Surrogate-model predictions

compound, functional, remark, W_sep [J/m2]
Au(001)/W2C(111), estimated r2SCAN+rVV10, "this method has passed no lab check, and failed one on pairs that react", 3.03
Th(100) on Ag2SiO3(001), estimated r2SCAN+rVV10, this method failed a lab check: work of separation, 3.32
Ni2B(101) on β-W(100), estimated r2SCAN+rVV10, -, 5.43
La(111)/BeAl2O4(100), estimated r2SCAN+rVV10, this method failed a lab check: a work of adhesion's change between two substrates, 2.46
P42/mmc PtS(100) on Fm-3m Li2S(111), estimated r2SCAN+rVV10, -, 1.22
Ni3Si(100) on TaS3(10-2), estimated r2SCAN+rVV10, -, 2.41
Pm-3m Ni3Si(110) on Pm-3m UO3(110), estimated r2SCAN+rVV10, this method failed a lab check: work of separation, 2.05
Fm-3m Rh(100) on I-42d SiO2(001), estimated r2SCAN+rVV10, this method failed a lab check: work of separation, 2.02